Crystal, Space group, Case, Theory, Remark, Result
In2O(PO4), No. 2, "interstitial nitrogen (N_i), at the allowed chemical potentials that minimize its formation energy", ML-r2SCAN with HSE06 band edges, further charges may be stable, defect formation energy with EF halfway between the VBM and CBM 4.56 eV
ZnO, No. 186, interstitial nickel (Ni_i), "an ML model of the study of a defect (r2SCAN, against HSE06's band edges)", further charges may be stable, defect formation energy at mid-gap under the most favorable growth conditions 1.77 eV